Estimates, from a fitted model

Columns: ML-estimated work function [eV]; ML-estimated modulus of elasticity [GPa]
vanadium zirconium carbide V0.1Zr0.9C0.91: 3.82 392
Y3Sn4: 3.86 99
Yb-Ho compound Yb0.85Ho0.15: 2.67 26.2
AgCoS2 (R-3m): 5.18 84
Ag6I2O3F8: 5.78 21.3
Ti0.7Mo0.3B1.97: 4.60 583
H5SnC2SN6Cl: 5.26 21.4
silver rhodium copper fluoride Ag2RhCu2F12: 7.25 44.3